{"compound": "CuGaS2 (copper gallium disulfide)", "space_group": "I-42d", "system": "P(S) defect", "method": "ML-HSE06 hybrid DFT", "remark": "further charges may be stable", "E(-/0) - E_VBM [eV]": 0.71}
{"compound": "Sr3B2S6", "space_group": "C2/c", "system": "As on S's site", "method": "ML-HSE06 hybrid DFT", "remark": "further charges may be stable", "E(-/0) - E_VBM [eV]": 1.64}
{"compound": "Pb5Bi2S8", "space_group": "P-3m1", "system": "Mg on Bi's site", "method": "ML-r2SCAN+rVV10 with HSE06 band edges", "remark": "further charges may be stable", "E(-/0) - E_VBM [eV]": 0.00}
{"compound": "Zn26SnS27", "space_group": "F-43m", "system": "Ni on Sn's site", "method": "ML-r2SCAN with HSE06 band edges", "remark": "further charges may be stable", "E(-/0) - E_VBM [eV]": 1.19}